Neither calculated nor measured, every value below is a machine-learned model's estimate of what the named method would find. Some random noise has been added.

Our surrogate HSE estimate of the vacancy-dopant cluster binding energy (amount by which the neutral cluster lies below all its isolated neutral parts) for a single AlMg2V defect in α-Ge is about 2.95 eV.
When S on Ge's site next to interstitial Fe in zinc-blende SiGe (F-43m, an ordered alloy) is treated with surrogate HSE, the binding energy (positive = bound) for neutral pair from neutral constituents is 1.6 eV.
For the complex formed by Ta at an interstitial site and F at a substitutional site in diamond-cubic Ge, surrogate HSE gives the Eb (neutral pair from neutral constituents, isolated defects minus complex) as 2.5 eV.
For As on Si's site next to Ru on Si's site in diamond cubic Si (Fd-3m), the binding energy (positive if they attract) (between neutral defects) at the surrogate HSE level of theory is about 1.4 eV.
Surrogate HSE predicts the binding energy for neutral defects (positive means attraction) for the cadmium-selenium pair (Cd(Ge)–Se(Ge)) in zincblende Si0.5Ge0.5 (ordered alloy phase) to be 1.6 eV.
As for the Ca-Cu pair (Ca<sub>Ge</sub>–Cu<sub>Si</sub>) in zincblende SiGe (F-43m, ordered alloy structure), the binding energy (positive if they attract) (between neutral defects) with surrogate HSE comes out at about 1.86 eV.
Applied to the cobalt–palladium complex (Co_i–Pd_Ge) in diamond-cubic Ge, surrogate HSE gives the binding energy (positive if they attract) (between neutral defects) as 1.19 eV.
